A fitted model's guesses for real and hypothetical materials:

CrTaF4 in Pmn2_1 by ML-r2SCAN+U shifted to the HSE06 gap → predicted energy difference ΔE (absorption onset minus band gap) 0.114 eV
C7H8IO in P2_12_12_1 by ML-r2SCAN+rVV10 shifted to the HSE06 gap → predicted energy difference ΔE (absorption onset minus band gap) 0.063 eV
K3Ba2PaS6 in C2/m by ML-r2SCAN+rVV10 shifted to the HSE06 gap → predicted energy difference ΔE (absorption onset minus band gap) 0.198 eV
HgIF2 in P-1 by ML-r2SCAN+rVV10 shifted to the HSE06 gap → predicted energy difference ΔE (absorption onset minus band gap) 0.692 eV
Rb6Np3In6CuBr23 in P-1 by ML-r2SCAN+U shifted to the HSE06 gap → predicted energy difference ΔE (absorption onset minus band gap) 0.062 eV
Co3FeAl12Si4O24(BO3)4 in Pm by ML-r2SCAN+U shifted to the HSE06 gap → predicted energy difference ΔE (absorption onset minus band gap) 1.603 eV
Sr6GaN5 in P4332 by ML-r2SCAN shifted to the HSE06 gap → predicted energy difference ΔE (absorption onset minus band gap) 0.338 eV
K3NaAu2Sb2 in Pm by ML-r2SCAN+rVV10 shifted to the HSE06 gap → predicted energy difference ΔE (absorption onset minus band gap) 0.399 eV